Surrogate-model predictions (not simulated directly).

With ML-DFT-r2SCAN, we obtain for B4I4Ru4SSe3 [P-1] a hole polaron mass of 1.97 m_e. Calculations on AgHfKTe3 [P21/m] with ML-r2SCAN+rVV10 and r2SCAN yield a hole polaron mass of 0.67 m_e. With ML-DFT-r2SCAN, we obtain for ordered Cd0.75Zn0.25S [Pmn21] a hole polaron mass of 1.21 m_e. Calculations on Ba3HfSe5 [C2/m] with ML-DFT-r2SCAN yield a hole polaron mass of 1.37 m_e. Calculations on KHoSb2Te3S2 [P3] with ML-r2SCAN+rVV10 and r2SCAN yield a hole polaron mass of 0.67 m_e. Calculations on ordered Al0.4375In0.5Ga0.0625As [P-1] with ML-DFT-r2SCAN yield a hole polaron mass of 0.43 m_e. Calculations on O6SiTa3 [P-421m] with ML-r2SCAN+U yield a hole polaron mass of 3.48 m_e. With ML-r2SCAN+rVV10 and r2SCAN, we obtain for RbYBi2Se3S2 [P63/mmc] a hole polaron mass of 1.53 m_e. Calculations on Bi24RuS48Sb7 [P1] with ML-r2SCAN+rVV10 and r2SCAN yield a hole polaron mass of 2.42 m_e. With ML-r2SCAN+rVV10 and r2SCAN, we obtain for sodium thioarsenate (Na3AsS4) [I-43m] a hole polaron mass of 3.45 m_e. Calculations on indium antimonate (InSbO4) [P2/m] with ML-r2SCAN+rVV10 and r2SCAN yield a hole polaron mass of 3.49 m_e. With ML-r2SCAN+rVV10 and r2SCAN, we obtain for Cs2PdSe2 [Immm] a hole polaron mass of 1.84 m_e. With ML-DFT-r2SCAN, we obtain for Mg2Mo5O10 [R32] a hole polaron mass of 6.4 m_e. With ML-DFT-r2SCAN, we obtain for O12Y4Zr3 [P-1] a hole polaron mass of 11.6 m_e. Calculations on Co5La3O12 [Ia-3d] with ML-DFT-r2SCAN yield a hole polaron mass of 6.3 m_e. With ML-r2SCAN+rVV10 and r2SCAN, we obtain for Cs2PtSe2 [Immm] a hole polaron mass of 2.00 m_e. Calculations on AgLaTe2 [Pmc21] with ML-r2SCAN+rVV10 and r2SCAN yield a hole polaron mass of 0.53 m_e. With ML-r2SCAN+rVV10 and r2SCAN, we obtain for K2Bi2SbP3Se12 [P2/m] a hole polaron mass of 2.72 m_e. With ML-DFT-r2SCAN, we obtain for CdNa2Se6Sn2 [Cc] a hole polaron mass of 1.54 m_e. With ML-DFT-r2SCAN, we obtain for BeMg3Se4 [P-43m] a hole polaron mass of 1.79 m_e. Calculations on TlYTe2 [R-3m] with ML-r2SCAN+rVV10 and r2SCAN yield a hole polaron mass of 0.233 m_e. With ML-r2SCAN+rVV10 and r2SCAN, we obtain for RbPrGeSe4 [P21] a hole polaron mass of 1.54 m_e. Calculations on Ba3P14 [P21/c] with ML-DFT-r2SCAN yield a hole polaron mass of 2.52 m_e. With ML-DFT-r2SCAN, we obtain for Au4H3K4Sb2 [R-3m] a hole polaron mass of 1.22 m_e. With ML-DFT-r2SCAN, we obtain for magnesium germanium nitride (MgGeN2) [R-3m] a hole polaron mass of 1.45 m_e. With ML-r2SCAN+rVV10 and r2SCAN, we obtain for Ag2Ga2O3S [Imm2] a hole polaron mass of 2.93 m_e. With ML-DFT-r2SCAN, we obtain for LiBSeS [Cc] a hole polaron mass of 0.66 m_e. Calculations on Se2SrTl2 [R-3m] with ML-r2SCAN+rVV10 and r2SCAN yield a hole polaron mass of 0.338 m_e. Calculations on In2TeO4 [P-1] with ML-DFT-r2SCAN yield a hole polaron mass of 3.9 m_e. With ML-r2SCAN+rVV10 and r2SCAN, we obtain for AlMgRbSb2 [C2/m] a hole polaron mass of 0.88 m_e. With ML-r2SCAN+rVV10 and r2SCAN, we obtain for Bi2O4Ra [R-3m] a hole polaron mass of 4.8 m_e. Calculations on GaIrSe3 [R-3] with ML-r2SCAN+rVV10 and r2SCAN yield a hole polaron mass of 1.21 m_e.